Estimates for ideal, clean interfaces

crystal, theory, remark, work of separation [J/m²]
P42/mnm CrO2(100) on Fm-3m Rh(110), ML-predicted r²SCAN+rVV10, -, 2.21
CoB(110)/LaRhO3(001), ML-predicted r²SCAN+rVV10, this method failed a lab check: work of separation, 3.27
Im-3m Ta(110) on Pbcn FeAl3Si2(100), ML-predicted r²SCAN+rVV10, -, 4.06
β-W(110)/Al2TiO5(010), ML-predicted r²SCAN+rVV10, this method failed a lab check: work of separation, 1.95
K(100)/NaBr(100), ML-predicted r²SCAN+rVV10, this method failed a lab check: work of separation, 0.19
Re(10-10)/Y3Ge5(010), ML-predicted r²SCAN+rVV10, -, 3.31
P21/c MoO2(010) on P63/mmc WS2(0001), ML-predicted r²SCAN+rVV10, this method failed a lab check: work of separation, 0.25
CrSb(0001)/W2C(101), ML-predicted r²SCAN+rVV10, -, 3.8
Ba(110)/B-terminated MgB2(0001), ML-predicted r²SCAN+rVV10, "this method has passed no lab check, and failed one on pairs that react", 2.95
C2/m CuAl(001) on Ccce AuSn4(001), ML-predicted r²SCAN+rVV10, -, 1.86
BaSiN2(010)/rhombohedral LaAlO3(11-20), ML-predicted r²SCAN+rVV10, -, 0.71
Sr3P2O8(01-12)/CaPtO3(110), ML-predicted r²SCAN+rVV10, -, 1.63
Nb6C5(11-1)/NbRh3(111), ML-predicted r²SCAN+rVV10, -, 3.84
Be2C(111)/CaAgP(10-10), ML-predicted r²SCAN+rVV10, -, 1.13
YGe(001)/ZrTe2(0001), ML-predicted r²SCAN+rVV10, -, 0.89
Fd-3m LaMg2(110) on F-43m SiC(110), ML-predicted r²SCAN+rVV10, this method failed a lab check: work of separation, 3.02